Machine-learning estimates, not calculations

Task: estimate the ML-estimated r2SCAN+rVV10 result for Ni(110) [Fm-3m]/LaYO3(001) [Pnma] (remark: this method failed a lab check: work of separation).
Answer: work of separation W_sep 2.16 J/m2

Q: What does ML-estimated r2SCAN+rVV10 give for Mo3Ga(110) [Pm-3n]/MgB2(10-11) [P6/mmm]?
A: The work of separation W_sep is 4.04 J/m2.

Q: What does ML-estimated r2SCAN+rVV10 give for I4/mcm Hf2Si(001) on Pm-3m Sc3InN(110)?
A: The work of separation W_sep is 2.33 J/m2.

Q: What does ML-estimated r2SCAN+rVV10 give for Hf3Ge2(111) [P4/mbm]/Zn(0001) [P6_3/mmc]?
A: The work of separation W_sep is 2.68 J/m2.

Task: estimate the ML-estimated r2SCAN+rVV10 result for TaIr3(100) [Pm-3m]/Mg3NF3(100) [Pm-3m] (remark: this method failed a lab check: work of separation).
Answer: work of separation W_sep 1.93 J/m2

Task: estimate the ML-estimated r2SCAN+rVV10 result for Mo(110) [Im-3m]/Nb3S4(10-10) [P6_3/m].
Answer: work of separation W_sep 2.3 J/m2

Task: estimate the ML-estimated r2SCAN+rVV10 result for In(001) [I4/mmm]/Nb2Se3(10-1) [P2_1/m].
Answer: work of separation W_sep 0.69 J/m2

Task: estimate the ML-estimated r2SCAN+rVV10 result for Nb3Al2C(100) [P4_132]/W5Si3(110) [I4/mcm].
Answer: work of separation W_sep 4.4 J/m2

Task: estimate the ML-estimated r2SCAN+rVV10 result for CuAlO2(11-20) [R-3m]/GaF3(10-14) [R-3c].
Answer: work of separation W_sep 1.35 J/m2

Task: estimate the ML-estimated r2SCAN+rVV10 result for Zr(0001) [P6_3/mmc]/AlGaAs2(100) [P-4m2] [zincblende (110)] (remark: this method failed a lab check: work of separation).
Answer: work of separation W_sep 2.65 J/m2

Q: What does ML-estimated r2SCAN+rVV10 give for Pt6Si5(001) [P2_1/m]/Nb3S4(10-10) [P6_3/m]?
A: The work of separation W_sep is 1.86 J/m2.

Task: estimate the ML-estimated r2SCAN+rVV10 result for Pb(001) on TiAl-ended Ti3AlC(111) (antiperovskite structure) (remark: this method has passed no lab check, and failed one on pairs that react).
Answer: work of separation W_sep 1.98 J/m2

Q: What does ML-estimated r2SCAN+rVV10 give for a film of Pd(111) on Al2SiO5(001) (remark: this method failed a lab check: a work of adhesion's change between two substrates)?
A: The work of separation W_sep is 1.02 J/m2.

Q: What does ML-estimated r2SCAN+rVV10 give for In(110) [I4/mmm]/CsBr(110) [Pm-3m] (remark: this method failed a lab check: work of separation)?
A: The work of separation W_sep is 0.29 J/m2.

Task: estimate the ML-estimated r2SCAN+rVV10 result for Cu3Au(100) [Pm-3m]/Cu2ZnSnS4(001) [I-4] (remark: this method failed a lab check: work of separation).
Answer: work of separation W_sep 1.73 J/m2

Task: estimate the ML-estimated r2SCAN+rVV10 result for SiO2(001) [I-42d]/InOF(011) [Fddd].
Answer: work of separation W_sep 2.27 J/m2

Task: estimate the ML-estimated r2SCAN+rVV10 result for Fd-3m CoCr2O4(100) on C2/c Ba2ZnO3(001).
Answer: work of separation W_sep 2.2 J/m2

Q: What does ML-estimated r2SCAN+rVV10 give for LiPd(10-11) [P-6m2]/Lu(10-11) [P6_3/mmc]?
A: The work of separation W_sep is 2.86 J/m2.

Q: What does ML-estimated r2SCAN+rVV10 give for NbN(100) [Fm-3m]/NiSb(10-11) [P6_3/mmc]?
A: The work of separation W_sep is 2.11 J/m2.

Task: estimate the ML-estimated r2SCAN+rVV10 result for Fe(110) [Im-3m]/BiInO3(100) [Pna2_1] (remark: this method failed a lab check: work of separation).
Answer: work of separation W_sep 2.43 J/m2

Task: estimate the ML-estimated r2SCAN+rVV10 result for Pb(001) on Ta-ended Ta2N(0001) (ε-Fe2N structure) (remark: this method has passed no lab check, and failed one on pairs that react).
Answer: work of separation W_sep 2.56 J/m2

Q: What does ML-estimated r2SCAN+rVV10 give for MgAg(100) [Pm-3m]/Ca3Ti2O7(100) [Cmc2_1] (remark: this method failed a lab check: work of separation)?
A: The work of separation W_sep is 1.21 J/m2.

Q: What does ML-estimated r2SCAN+rVV10 give for Sn(110) [I4_1/amd]/CuTe(001) [Pmmn]?
A: The work of separation W_sep is 0.49 J/m2.

Q: What does ML-estimated r2SCAN+rVV10 give for Pm-3m MgPd(110) on P42/mnm TiO2(110) (remark: this method failed a lab check: work of separation)?
A: The work of separation W_sep is 1.4 J/m2.

Q: What does ML-estimated r2SCAN+rVV10 give for LaZn(110) [Pm-3m]/Ti2N(210) [P4_2/mnm]?
A: The work of separation W_sep is 2.39 J/m2.

Q: What does ML-estimated r2SCAN+rVV10 give for MgF2(101) [P4_2/mnm]/BaPdS2(010) [Cmcm]?
A: The work of separation W_sep is 0.43 J/m2.

Q: What does ML-estimated r2SCAN+rVV10 give for KAs(001) [P2_12_12_1]/OsSb2(101) [Pnnm]?
A: The work of separation W_sep is 0.8 J/m2.

Q: What does ML-estimated r2SCAN+rVV10 give for ZrSiO4(110) [I4_1/amd]/LiNbO3(11-20) [R3c]?
A: The work of separation W_sep is 1.45 J/m2.

Q: What does ML-estimated r2SCAN+rVV10 give for P4132 Nb3Al2C(100) on Cmcm TiSi2(010)?
A: The work of separation W_sep is 3.95 J/m2.

Task: estimate the ML-estimated r2SCAN+rVV10 result for Pnma Ni2Si(101) on Pm-3m YZn(100).
Answer: work of separation W_sep 3.49 J/m2

Task: estimate the ML-estimated r2SCAN+rVV10 result for Sr3Ti2O7(001) [I4/mmm]/PdF4(010) [Fdd2].
Answer: work of separation W_sep 1.61 J/m2

Task: estimate the ML-estimated r2SCAN+rVV10 result for Cmmm CdUO4(010) on I41/a HfGeO4(001).
Answer: work of separation W_sep 0.86 J/m2